Approximate values from a learned model for known or invented materials:

## orthorhombic Sn2PtCa [Cmcm]
ML-r²SCAN results
bulk modulus B0: 75 GPa

## Ruddlesden-Popper Zn2K3F7, In on the F site (In_F)
ML-r²SCAN with HSE06 band edges results
remark: further charges may be stable
(0/−) level relative to the valence band maximum: 4.75 eV

## rhombohedral ordered Mg0.5Zn0.5Se [R3m], Li on the Zn site (Li_Zn)
ML-r²SCAN+rVV10 with HSE06 band edges results
remark: further charges may be stable
(0/−) level relative to the valence band maximum: 0.52 eV

## PdBi2/1L WSSe (Se side down) junction
ML-r²SCAN+rVV10 with HSE06 band edges results
remark: this method failed a lab check
Schottky barrier to the conduction band: 0.66 eV

## interface of InAs with In0.3125Ga0.6875As0.5625Sb0.4375, (001) orientation, at the in-plane lattice constant of Al0.375Ga0.625Sb
ML-HSE06 + SOC results
remark: this method failed a lab check
barrier height for electrons going from InAs to In0.3125Ga0.6875As0.5625Sb0.4375: 0.32 eV

## orthorhombic NpPd3K2Se6 [Fmmm]
ML-PBEsol+U results
remark: without LO-TO splitting
top zone-centre optical mode: 239 cm^-1

## tetragonal P2GeSe4 [I422]
ML-rev-vdW-DF2 results
predicted Eg: 0.76 eV

## interface of BaZrO3 with Ba0.5Pb0.5HfO3, (001) orientation, at the in-plane lattice constant of BaSn0.75Ge0.25O3
an ML model of a dielectric-dependent hybrid + SOC results
remark: this method failed a lab check
barrier height for electrons going from BaZrO3 to Ba0.5Pb0.5HfO3: -0.16 eV